Approximate values from a learned model for real and hypothetical materials:

Formula, Symmetry, Case, Method, Remark, Formation energy (EF = Eg/2) [eV]
CsHoTe3Zn, #63, "vanadium at the zinc position, in the growth that favours it most", ML-r²SCAN+rVV10 with HSE06 band edges, further charges may be stable, 0.71
La4O7S3Si2, #141, "sulfur on the silicon site (S_Si), in the growth that favours it most", ML-r²SCAN with HSE06 band edges, further charges may be stable, 3.85
Bi2(SeO3)3, P21/c, "Cu on Bi's site, in the growth that favours it most", ML-r²SCAN with HSE06 band edges, further charges may be stable, 0.79
ordered AgLuSe0.5S1.5, #5, "fluorine at the sulfur position (F_S), in the growth that favours it most", ML-r²SCAN+rVV10 with HSE06 band edges, further charges may be stable, 1.69
GaSeSi, #166, "gallium on the selenium site (Ga_Se), in the growth that favours it most", ML-r²SCAN with HSE06 band edges, further charges may be stable, 1.80
ordered Cd0.75Zn0.25S, #215, "lithium at the cadmium position (Li_Cd), in the growth that favours it most", ML-r²SCAN with HSE06 band edges, further charges may be stable, 0.29
Ba3O6Y2, #139, "magnesium at the yttrium position (Mg_Y), in the growth that favours it most", ML-r²SCAN with HSE06 band edges, further charges may be stable, -0.17
MgS2Sb2Se2, #62, "manganese at the antimony position (Mn_Sb), in the growth that favours it most", ML-r²SCAN with HSE06 band edges, further charges may be stable, 0.53